According to ML-r²SCAN+rVV10, the Ti-terminated Ti2SnC (0001)–CuZn (110) interface (remark: this method failed a lab check) has a work of separation of 4.01 J m⁻².
According to ML-r²SCAN+rVV10, the Al-terminated AlB2 (0001)–Fe (110) interface (remark: this method failed a lab check) has a work of separation of 3.97 J m⁻².
According to an ML model of a dielectric-dependent hybrid + spin-orbit coupling, the β-Al0.75In0.25GaO3–β-AlGaO3 heterointerface, (010) orientation, at the in-plane lattice constant of β-In0.25Ga1.75O3 (remark: this method failed a lab check) has an electron barrier from the first layer into the second layer of 0.50 eV.
According to ML-r²SCAN, the (310) facet of Yb4As3 (space group I-43d, No. 220) has a ΔE_N* (r2SCAN) of -0.47 eV.
According to ML-rev-vdW-DF2, Mo2Ge (space group P-62m, No. 189) has a ΔEf of -0.04 eV per atom.
At the ML-HSE06 level, a vacant nitrogen site in SrSiN2 (space group Cmce, No. 64) (remark: further charges may be stable) shows a charge-state transition level (+/0) referenced to the VBM of 3.12 eV.
At the ML-r²SCAN with hybrid band edges level, a-Mg2Pr2O5/GaN (remark: a learned potential made the glass; this method failed a lab check; 4f levels left out) shows a conduction-band offset ΔEc (insulator minus the semiconductor) of 1.32 eV.
According to ML-r²SCAN+D4, RbBiTe2 (space group R-3m, No. 166) has a ΔEf of -0.73 eV per atom.
At the ML-r²SCAN level, the TaAl/a-HfO2 interface (remark: a learned potential made the glass; this method failed a lab check) shows an effective work function of 3.62 eV.
At the ML-r²SCAN level, LaMgCu3Sn3O2 (space group Pm-3m) shows an estimated E_gap of 0.00 eV.
According to ML-r²SCAN, a dilute Si impurity in body-centered tetragonal In has a solution energy relative to the elemental solute of 1.24 eV.
According to ML-r²SCAN+rVV10 with HSE06 band edges, Cu(001) on Li2O(110) (antifluorite structure) has a φBn of 3.50 eV.
At the ML-r²SCAN+rVV10 level, Cs4Mg3Cl10 (space group I4/mmm, No. 139) shows a shear modulus of 14.0 GPa.
According to ML-HSE06, the (11-20) facet of AlF3 (space group R-3c, No. 167) (from the bulk band edges) has an ionization potential (IP) of 12.06 eV.
At the ML-r²SCAN+rVV10 with HSE06 band edges level, Pnnm PtO2 (010) grown on F-43m ZnTe (110), coincidence cell 2 shows a hole barrier from the film into the substrate of -0.78 eV.
At the ML-r²SCAN+rVV10 level, Dy3Te2Cl5 (space group Pm-3m, No. 221) (remark: 4f levels left out) shows an estimated E_gap of 1.90 eV.
At the ML-r²SCAN+rVV10 with HSE06 band edges level, Pd(111) on Li2SiO3(100) (lithium metasilicate structure) shows a φBn of 4.01 eV.
At the ML-r²SCAN+rVV10 level, P6_3/mmc Tl (0001) on a P2_1/c Bi2O3 (10-1) substrate (remark: this method failed a lab check) shows a work of separation of 0.44 J m⁻².
According to ML-r²SCAN+rVV10, amorphous La79Mo15Ta6 oxide (remark: a learned potential made the glass) has a Young's modulus of elasticity of 77 GPa.
According to ML-r²SCAN, Hf3Zr3In2N (space group P-6, No. 174) has a ΔEf of -0.69 eV per atom.
At the ML-r²SCAN level, CaTb2Al4Fe5Pt2 (space group Pmmn, No. 59) shows a shear modulus of 46.5 GPa.
According to ML-r²SCAN, the (01-12) facet of S6O18 (space group R-3, No. 148) has a specific surface energy of 0.03 J m⁻².
At the ML-r²SCAN level, Mo6Co5Si7 (space group I4/mcm) shows an estimated E_gap of 0.00 eV.
At the ML-HSE06 level, a selenium antisite on the boron site in Sc3BSe6 (space group Cmc2_1, No. 36) (remark: further charges may be stable) shows a charge-state transition level (+/0) referenced to the VBM of 0.68 eV.